At the ML-r²SCAN+D4 level, Al4As2O11 (P321) shows a bulk modulus of 201 GPa.
At the ML-r²SCAN+rVV10 with HSE06 band edges level, a monoclinic CuAl(11-2) contact on trigonal Te(10-10) (remark: this method failed a lab check) shows an electron barrier of 0.26 eV.